Machine-learning estimates, not calculations

Crystal, Symmetry, System, Functional, Remark, Result
zinc-blende GaAs, F-43m, complex of magnesium at a gallium site and magnesium at a gallium site, estimated HSE06, -, E_B (neutral) -0.05 eV
monoclinic ZrO2, -, chlorine interstitial beside a F_O substitution, estimated HSE06, -, E_B (neutral) 2.06 eV
tungstenite (WS2), P63/mmc, Si_W-H_i complex, ML-predicted HSE06, -, binding energy at E_F = the valence band's top 1 eV
cubic Y2O3, Ia-3, H_i defect directly beside H at an interstitial site, ML-predicted HSE06, shallow levels aren't counted, (0/-2) level measured from the valence band maximum 4.08 eV
β-Si3N4, -, complex of a V_N vacancy and an O interstitial, ML-predicted HSE06, -, charge-neutral pair binding energy 3.62 eV
HfO2, P21/c, "migration of interstitial Ru, monoclinic, charge +3", surrogate HSE06, -, rate-limiting migration barrier 3.38 eV
"Hf0.5Zr0.5O2 in hafnia's polar orthorhombic form, with Hf and Zr in alternate (001) planes", -, V_Zr defect directly beside Sc at a site normally held by Hf, ML-estimated HSE06, shallow levels aren't counted, -3/-5 level relative to the VBM 2.17 eV
h-BN, -, nearest-neighbor pair of indium replacing a boron atom and substitutional carbon on the boron sublattice, ML-estimated HSE06, -, "binding energy, neutral complex from neutral partners 0.62 eV"